Estimates for ideal, clean interfaces

compound; functional; remark; result
cubic PtSn2(110) grown on fcc Rh(111); surrogate r2SCAN+rVV10; -; work of interfacial separation 3.06 J/m²
Ga(010) on PdCoO2(01−12) (delafossite structure); surrogate r2SCAN+rVV10; this method has passed no lab check, and failed one on pairs that react; work of separation (WoS) 2.19 J/m²
tetragonal BaNb4O6(001) grown on cubic Ir3Ge7(100); surrogate r2SCAN+rVV10; -; work of interfacial separation 1.26 J/m²
hexagonal Ni3N(0001) grown on cubic LaNi2(111); surrogate r2SCAN+rVV10; -; work of interfacial separation 3.69 J/m²
trigonal SiO2(01-11) grown on tetragonal K2PtCl4(001); surrogate r2SCAN+rVV10; -; work of interfacial separation 0.28 J/m²
I4/mmm In(110) on P63/mmc Re(10-10); surrogate r2SCAN+rVV10; -; work of interfacial separation 2.83 J/m²
Fm-3m LiCl(100) on R-3c NdAlO3(10-14); surrogate r2SCAN+rVV10; -; work of interfacial separation 0.69 J/m²
hexagonal Re(10-10) grown on antifluorite Rh2P(111); surrogate r2SCAN+rVV10; -; work of interfacial separation 3.61 J/m²
fcc Al(111) grown on trigonal GeO2(10-10); surrogate r2SCAN+rVV10; this method failed a lab check: work of separation; work of interfacial separation 2.57 J/m²
hexagonal Hf5Al3N(10-10) grown on monoclinic TaAs2(20-1); surrogate r2SCAN+rVV10; -; work of interfacial separation 2.99 J/m²
cubic Sc3InN(110) grown on orthorhombic BaAg2(112); surrogate r2SCAN+rVV10; -; work of interfacial separation 1.6 J/m²
orthorhombic Mo2C(111) grown on orthorhombic TlI(001); surrogate r2SCAN+rVV10; this method failed a lab check: work of separation; work of interfacial separation 1.27 J/m²
cubic YH2(111) grown on 413 MAX phase AlTi4N3(0001); surrogate r2SCAN+rVV10; -; work of interfacial separation 2.41 J/m²
Fm-3m VH2(110) on I4/mmm SnF4(001); surrogate r2SCAN+rVV10; this method failed a lab check: work of separation; work of interfacial separation 1.74 J/m²
orthorhombic AlInN2(110) [wurtzite (10-10)] grown on trigonal SrZn2As2(10-11); surrogate r2SCAN+rVV10; -; work of interfacial separation 1.28 J/m²
P63/mmc VP(10-10) on I4/mmm Sr3Ti2O7(001); surrogate r2SCAN+rVV10; this method failed a lab check: work of separation; work of interfacial separation 0.45 J/m²
β-Mo2N(101) grown on trigonal Ho2O2Se(0001); surrogate r2SCAN+rVV10; this method failed a lab check: work of separation; work of interfacial separation 2.24 J/m²
cubic Lu2Ti2O7(110) grown on tetragonal BaTe2(112); surrogate r2SCAN+rVV10; -; work of interfacial separation 0.73 J/m²
orthorhombic Ba2ZnSb2(110) grown on tetragonal GeO2(110); surrogate r2SCAN+rVV10; -; work of interfacial separation 1 J/m²
cubic TaN(100) grown on β′-NbRu(101); surrogate r2SCAN+rVV10; -; work of interfacial separation 4.1 J/m²
Pt(001) on Bi2O3(010) (bismite structure); surrogate r2SCAN+rVV10; this method failed a lab check: a work of adhesion's change between two substrates; work of separation (WoS) 1.18 J/m²
hexagonal YCuO2(10-10) grown on trigonal TiS2(0001); surrogate r2SCAN+rVV10; -; work of interfacial separation 0.6 J/m²
β-W(110) grown on hexagonal AgCoO2(10-10); surrogate r2SCAN+rVV10; this method failed a lab check: work of separation; work of interfacial separation 2.95 J/m²
orthorhombic CaAg(010) grown on trigonal CaCd2Sb2(01-11); surrogate r2SCAN+rVV10; this method failed a lab check: work of separation; work of interfacial separation 1.33 J/m²
orthorhombic PtGe(101) grown on cubic SrF2(111); surrogate r2SCAN+rVV10; this method failed a lab check: work of separation; work of interfacial separation 0.42 J/m²
Pm-3m ScPt(111) on P21/c MoO2(10-1); surrogate r2SCAN+rVV10; -; work of interfacial separation 2.37 J/m²
Fm-3m Ir(110) on Pnma BiCuS2(001); surrogate r2SCAN+rVV10; this method failed a lab check: work of separation; work of interfacial separation 2.47 J/m²
fcc Ag(100) grown on tetragonal Cu2HgSiTe4(001); surrogate r2SCAN+rVV10; this method failed a lab check: work of separation; work of interfacial separation 0.97 J/m²
tetragonal SrGa4(112) grown on cubic TaN(100); surrogate r2SCAN+rVV10; -; work of interfacial separation 1.57 J/m²
orthorhombic GeAsSe(001) grown on cubic SrSe(100); surrogate r2SCAN+rVV10; -; work of interfacial separation 0.3 J/m²
Fm-3m Ag(111) on P4/nmm Ta2Se(001); surrogate r2SCAN+rVV10; -; work of interfacial separation 0.81 J/m²
CsCl-type NdHg(110) grown on Th3P4-type Th3Sb4(110); surrogate r2SCAN+rVV10; this method failed a lab check: work of separation; work of interfacial separation 1.57 J/m²